Estimates, from a fitted model

For each compound: ML-estimated band-gap energy [electron volts]; ML-estimated bulk modulus B [gigapascals]; ML-estimated volume per atom [Å³]
Er(InSe2)3: 1.18, 46.7, 26.3
Nb2MnSe2S4: 0.86, 48.2, 20.1
CsCd5In2Ga5Se16: 2.20, 32.6, 27.4
Sr2Al2Se5: 3.30, 42.2, 26.8
SrZnBr4: 5.20, 22.4, 31.3
RbZn0.1Cd3.9Ga5S12: 3.01, 38.1, 23.6
Ce0.99Gd0.01In3S6: 1.06, 63, 22.6
GaN0.91As0.09 (P6_3mc): 2.52, 179, 12.21